Machine-learning estimates, not calculations

formula	theory	remark	work of separation [J m⁻²]
P63/mmc La(0001) on Fm-3m Xe(111)	ML-estimated r²SCAN+rVV10	this method failed a lab check: work of separation	0.1
tetragonal WB (001)/AlB2-type ThNi2 (10-10) junction	ML-estimated r²SCAN+rVV10	-	4.3